Machine-learning estimates, not calculations

When Be on Si's site next to interstitial vanadium (V, which isn't a vacancy) in diamond cubic Si (Fd-3m) is calculated with estimated HSE06 hybrid DFT (remark: shallow levels aren't counted), the (+/0) charge transition level above the VBM is 0.15 eV. When the (V$_{Ga}$–V$_{Ga}$) defect complex in gallium(III) nitride is calculated with ML-predicted HSE06 hybrid DFT (remark: shallow levels aren't counted), the (3-/4-) charge transition level above the VBM is 2.67 eV. When the (Na$_{Si}$–Li$_{i}$) defect complex in α-quartz silicon dioxide (#154) is calculated with ML-HSE06 hybrid DFT (remark: shallow levels aren't counted), the (0/-) charge transition level above the VBM is 2.3 eV. We ran surrogate HSE06 hybrid DFT on the (Be$_{Si}$–W$_{Si}$) defect complex in 4H-silicon carbide (remark: shallow levels aren't counted) and found that its (+/0) charge transition level above the VBM is 0.12 eV. We ran ML-HSE06 hybrid DFT on the (La$_{Zr}$–Na$_{Zr}$) defect complex in monoclinic ordered Hf$_{0.5}$Zr$_{0.5}$O$_{2}$ (#7) (atomically ordered alloy) (remark: shallow levels aren't counted) and found that its (+/0) charge transition level above the VBM is 0.6 eV. When the (As$_{O}$–V$_{Hf}$) defect complex in monoclinic hafnium dioxide (#14) is calculated with ML-HSE06 hybrid DFT (remark: shallow levels aren't counted), the (2-/3-) charge transition level above the VBM is 3.33 eV. We ran estimated HSE06 hybrid DFT on the (Ba$_{Ga}$–H$_{i}$) defect complex in β-gallia (#12) (remark: shallow levels aren't counted) and found that its (2+/+) charge transition level above the VBM is 0.69 eV. When the (Mg$_{Zr}$–Se$_{O}$) defect complex in baddeleyite (zirconium oxide) is calculated with surrogate HSE06 hybrid DFT (remark: shallow levels aren't counted), the (0/2-) charge transition level above the VBM is 2.33 eV. When the (Fe$_{Si}$–Mn$_{i}$) defect complex in beta-silicon nitride is calculated with ML-estimated HSE06 hybrid DFT (remark: shallow levels aren't counted), the (-/2-) charge transition level above the VBM is 4.67 eV. We ran surrogate HSE06 hybrid DFT on the (Au$_{Ge}$–Sn$_{Ge}$) defect complex in zinc-blende Si$_{0.5}$Ge$_{0.5}$ (#216) (atomically ordered alloy) (remark: shallow levels aren't counted) and found that its (-/2-) charge transition level above the VBM is 1 eV. We ran ML-predicted HSE06 hybrid DFT on the (I$_{O}$–La$_{Al}$) defect complex in alpha-aluminium oxide (remark: shallow levels aren't counted) and found that its (+/-) charge transition level above the VBM is 7.23 eV. We ran surrogate HSE06 hybrid DFT on the (Li$_{Al}$–N$_{i}$) defect complex in aluminum nitride (remark: shallow levels aren't counted) and found that its (+/0) charge transition level above the VBM is 1.43 eV. When the (Zn$_{Sn}$–Zr$_{Sn}$) defect complex in tetragonal rutile stannic oxide is calculated with surrogate HSE06 hybrid DFT (remark: shallow levels aren't counted), the (+/0) charge transition level above the VBM is 0.38 eV. We ran ML-HSE06 hybrid DFT on the (N$_{O}$–Cr$_{i}$) defect complex in bixbyite indium sesquioxide (remark: shallow levels aren't counted) and found that its (6+/5+) charge transition level above the VBM is 0.24 eV. When the (Br$_{N}$–Mg$_{B}$) defect complex in h-boron nitride (#194) is calculated with surrogate HSE06 hybrid DFT (remark: shallow levels aren't counted), the (2+/+) charge transition level above the VBM is 0.35 eV. We ran surrogate HSE06 hybrid DFT on the (As$_{Be}$–Mo$_{Be}$) defect complex in wurtzite beryllia (#186) (remark: shallow levels aren't counted) and found that its (3+/2+) charge transition level above the VBM is 3.03 eV. We ran estimated HSE06 hybrid DFT on Ga on Sn's site next to Nb on Sn's site in α-SnO (P4/nmm) (remark: shallow levels aren't counted) and found that its (+/0) charge transition level above the VBM is 0.01 eV. When Ba on Mo's site next to Se on S's site in 2H-MoS2 (P63/mmc) is calculated with surrogate HSE06 hybrid DFT (remark: shallow levels aren't counted), the (-/2-) charge transition level above the VBM is 0.82 eV. When the (Ga$_{W}$–P$_{Se}$) defect complex in 2H-tungsten diselenide is calculated with ML-HSE06 hybrid DFT (remark: shallow levels aren't counted), the (2-/3-) charge transition level above the VBM is 1.12 eV. We ran ML-predicted HSE06 hybrid DFT on the (Ga$_{P}$–Re$_{In}$) defect complex in indium(III) phosphide (remark: shallow levels aren't counted) and found that its (2+/+) charge transition level above the VBM is 0.26 eV. We ran surrogate HSE06 hybrid DFT on the (Fe$_{Sc}$–Nb$_{Sc}$) defect complex in cubic scandium(III) oxide (#206) (remark: shallow levels aren't counted) and found that its (+/0) charge transition level above the VBM is 4.02 eV. We ran ML-predicted HSE06 hybrid DFT on C on Al's site next to interstitial C in rhombohedral LaAlO3 (R-3c) (remark: shallow levels aren't counted) and found that its (3+/+) charge transition level above the VBM is 2.62 eV. When the (Fe$_{C}$–Sn$_{C}$) defect complex in cubic carbon (#227) is calculated with ML-predicted HSE06 hybrid DFT (remark: shallow levels aren't counted), the (+/0) charge transition level above the VBM is 1.79 eV. When C on O's site next to Te on O's site in MgO (Fm-3m) is calculated with ML-predicted HSE06 hybrid DFT (remark: shallow levels aren't counted), the (+/0) charge transition level above the VBM is 2.64 eV.